These calculated values have been blurred a little, so none is exact.

For reference, the approximate HSE06 binding energy E_b (neutral pair from neutral constituents, energy released on pairing) for the B-N pair (B_Ge–N_Ge) in alpha-germanium is 0.78 eV.
With exchange and correlation described by approximate r2SCAN, the 3D migration barrier for Sc migration by the vacancy mechanism in SnO2 (P42/mnm, rutile, on Sn's site, paired with a vacancy of Sn, charge -5) (remark: r2SCAN's barrier changed by -0.33 eV from the smaller supercell to the larger, so it may not be converged in the cell's size; The guest and the vacancy have formal charges of one sign, so they may repel, and be kept together only by the definition) is about 2.06 eV.
For the energy of segregation to the interface from within InAs of interstitial Cu at the InAs/GaSb(001) interface (1.33×10¹⁴ per cm²), approximate HSE06 yields about -0.03 eV.
The ΔE_v (WTe2 relative to ZrSe2) for a ZrSe2/WTe2 heterobilayer (remark: unreliable, as it has next to no gap; this method failed a lab check: barrier for holes), according to approximate r2SCAN+rVV10 with HSE06 band edges, is 1.29 eV.
